Machine-learning estimates for possibly hypothetical materials

Within ML-DFT-r2SCAN, Rb2PaSi3O9 [P3_221, #154] is found to have an electron effective mass of 1.77 m₀. PbHgCl2 [R-3m, #166] was studied in ML-r2SCAN+rVV10, where its electron effective mass equals 0.39 m₀. Within ML-DFT-r2SCAN, CaLa5Y2Ga7O22 [P1, #1] is found to have an electron effective mass of 0.47 m₀. Within ML-DFT-r2SCAN, Sr2CaHf2SnN6 [Pna2_1, #33] is found to have an electron effective mass of 0.55 m₀. Within ML-r2SCAN+U, AgCoPO4 [Imma, #74] is found to have an electron effective mass of 0.54 m₀. Within ML-DFT-r2SCAN, magnesium selenate [C2/c, #15] is found to have an electron effective mass of 0.57 m₀. Within ML-r2SCAN+U, cerium oxyfluoride [P4/nmm, #129] is found to have an electron effective mass of 8.6 m₀. Ba14Mg2Si7Te8Se22 [P21/m] was studied in ML-r2SCAN+rVV10, where its electron effective mass equals 1.01 m₀. Within ML-r2SCAN+rVV10, EuYbI4 [P2/m, #10] is found to have an electron effective mass of 0.66 m₀. Within ML-DFT-r2SCAN, MgTiN2 [P213] is found to have an electron effective mass of 0.99 m₀. Within ML-r2SCAN+rVV10, AlBr2·H2O [Pnma] is found to have an electron effective mass of 0.42 m₀. Within ML-r2SCAN+rVV10, CaMn2O8 [P-3m1, #164] is found to have an electron effective mass of 2.68 m₀.